Machine-learning estimates, not calculations

compound, space group, system, method, result
HfZrO4, Pc, "substitutional P on the O site as a nearest neighbour of one Ta atom in place of a host Hf atom, an ordered alloy", ML-estimated HSE06, binding energy (positive if they attract) (P_O(-1) + Ta_Hf(-1) → P_O–Ta_Hf(-2)) 0.62 eV
alpha-Al2O3, -, nearest-neighbour pair of the C_i defect and a single O vacancy, surrogate HSE06, binding energy evaluated at the valence band's top -2.36 eV